| formula | space group | case | theory | remark | result |
|---|---|---|---|---|---|
| Sr4Nb2O9 | P1 | - | ML-r²SCAN and HSE06 | - | electronic contribution to the dielectric constant 3.7 |
| Ni(OH)<sub>2</sub> (2L) | - | - | ML-r²SCAN+rVV10 | this method failed a lab check | work of adhesion (W<sub>ad</sub>) 0.64 J/m2 |
| Mo (molybdenum) | - | isolated Au impurity | ML-DFT (r2SCAN) | - | solution energy relative to the elemental solute 1.3 eV |
| tetragonal Ca<sub>2</sub>Ge<sub>4</sub>IrZn<sub>3</sub> | P-4m2, #115 | - | ML-DFT (r2SCAN) | - | estimated E<sub>gap</sub> 0.0 eV |
| Y2Sn7In | P-4m2 | - | ML-DFT (r2SCAN) | - | bulk modulus K 55 GPa |
| LaB2O4Cl | P-1 | Cl migration by the vacancy mechanism, charge: 2, path: the easiest | ML-r²SCAN on a learned potential's paths | - | diffusion energy barrier 1.2 eV |
| Sr2Y7LuS4 | Cmcm | - | ML-r²SCAN+rVV10 | - | bulk modulus K 51 GPa |
| monoclinic Cs<sub>2</sub>IrNa<sub>2</sub>O<sub>4</sub> | C2/m, #12 | - | ML-DFT (r2SCAN) | - | ΔH<sub>f</sub> -1.4 eV per atom |
| Ge0.875Sn0.125/Si0.65625Ge0.34375 on Si(001) | - | - | ML-HSE06 + spin-orbit coupling | this method failed a lab check | VBO (Ge<sub>0.875</sub>Sn<sub>0.125</sub> − Si<sub>0.65625</sub>Ge<sub>0.34375</sub>) 1.0 eV |
| trigonal CrO<sub>8</sub>RbSe<sub>2</sub> | P-3, #147 | - | ML-HSE06, on the structure from r²SCANh | - | optical dielectric constant ε<sub>∞</sub> calculated with HSE06 2.8 |
| orthorhombic MnSb<sub>2</sub> (manganese diantimonide) | Pbca, #61 | (001) facet | ML-r²SCAN+rVV10 | - | E<sub>vac</sub> − E<sub>F</sub> 4.6 eV |
| crystalline Ta<sub>3</sub>Ru in contact with a-Al<sub>2</sub>O<sub>3</sub>, interfacial oxygen 4.5 nm⁻² | - | - | ML-DFT (r2SCAN) | a learned potential made the glass; this method failed a lab check | WF_eff 4.2 eV |